Estimates for ideal, clean interfaces

orthorhombic Cu2ZnSiS4(110)/orthorhombic Ag2SO4(001) was studied in ML-estimated r²SCAN+rVV10, where its ideal work of separation (W_sep) equals 0.65 J/m2.
cubic GaP(110)/tetragonal CaWO4(001) was studied in ML-estimated r²SCAN+rVV10, where its ideal work of separation (W_sep) equals 0.61 J/m2.
Fm-3m Al(111) on P6222 NbSi2(10-10) was studied in ML-estimated r²SCAN+rVV10, where its ideal work of separation (W_sep) equals 2.7 J/m2.
cubic ZrO2(111)/hexagonal InN(0001)A was studied in ML-estimated r²SCAN+rVV10, where its ideal work of separation (W_sep) equals 1.74 J/m2.
Within ML-estimated r²SCAN+rVV10, P4/mmm MnAl(001) on P213 CoSi(100) is found to have an ideal work of separation (W_sep) of 3.9 J/m2.
Within ML-estimated r²SCAN+rVV10, Fm-3m Pd(100) on F-43m YNiBi(110) (remark: this method failed a lab check: work of separation) is found to have an ideal work of separation (W_sep) of 3.21 J/m2.
I4/mmm Ba2ZnN2(101) on R-3m TlSbTe2(01-12) was studied in ML-estimated r²SCAN+rVV10, where its ideal work of separation (W_sep) equals 0.43 J/m2.
Within ML-estimated r²SCAN+rVV10, orthorhombic Zr3AlN(021)/hexagonal Tl(10-10) is found to have an ideal work of separation (W_sep) of 2.03 J/m2.
P63/mmc V2AlC(0001) on Fm-3m LaH2(111) was studied in ML-estimated r²SCAN+rVV10, where its ideal work of separation (W_sep) equals 2.27 J/m2.
cubic ZrC(100)/cubic KBr(100) was studied in ML-estimated r²SCAN+rVV10 (remark: this method failed a lab check: work of separation), where its ideal work of separation (W_sep) equals 0.4 J/m2.
orthorhombic Ag2GeS3(100)/hexagonal CdSe(10-10) was studied in ML-estimated r²SCAN+rVV10, where its ideal work of separation (W_sep) equals 0.35 J/m2.
hexagonal GaS(0001)/cubic C(100) was studied in ML-estimated r²SCAN+rVV10, where its ideal work of separation (W_sep) equals 0.72 J/m2.